Estimates for ideal, clean interfaces

RuAl(100) on HoMg(110) / estimated r2SCAN+rVV10 / work of separation: 4.3 J/m²
RuO2(100) on ZrSiS(001) / estimated r2SCAN+rVV10 / work of separation: 1.14 J/m²
PdGe(011) on tetragonal YSi2(101) / estimated r2SCAN+rVV10 / work of separation: 1.93 J/m²
Fm-3m Co2FeSi(110) on Fm-3m NiSi2(110) / estimated r2SCAN+rVV10 / work of separation: 3.62 J/m²
LaSF(101) on Ga2Te5(101) / estimated r2SCAN+rVV10 / work of separation: 0.54 J/m²
Pm-3m PrHg(100) on P-43m Cu3TaS4(100) / estimated r2SCAN+rVV10 (remark: this method failed a lab check: work of separation) / work of separation: 2.16 J/m²
P-421m BaSe3(101) on R-3m Bi2Te2S(0001) / estimated r2SCAN+rVV10 / work of separation: 0.33 J/m²
Fm-3m Cu(111) on Pmc21 ScAlN2(010) [wurtzite (10-10)] / estimated r2SCAN+rVV10 (remark: this method failed a lab check: work of separation) / work of separation: 1.97 J/m²